Compound & Theory & Remark & Estimated Tauc gap [eV] \\
\hline
amorphous Ge48In5Te47 & ML-r²SCAN with HSE06's shift & a learned potential made the glass; this method failed a lab check & 0.34 \\
La0.77Ta0.23O1.73 glass & ML-r²SCAN with HSE06's shift & a learned potential made the glass; this method failed a lab check & 5.07 \\